Surrogate-model predictions (not calculations)

When non-crystalline Zr65Pt23W7Cu5 is calculated with ML-r2SCAN (remark: a learned potential made the glass), the formation energy E_f is -0.42 eV/atom.
We ran ML-r²SCAN+U+rVV10 on the (2 0 1) facet of monoclinic Rb2VCl4F2 (space group C2/m) and found that its E_vac − E_VBM is 6.61 eV.
When a missing Sb atom (v_Sb) in tetragonal Ga4SnSb2Te (space group I-42m) (growth conditions giving the lowest defect formation energy) is calculated with ML-r²SCAN+rVV10 with HSE06 band edges (remark: further charges may be stable), the formation energy for EF in the middle of the band gap is 2.33 eV.
We ran ML-r2SCAN on monoclinic Gd2CdO4 (space group C2/m) and found that its bulk elastic modulus is 126 GPa.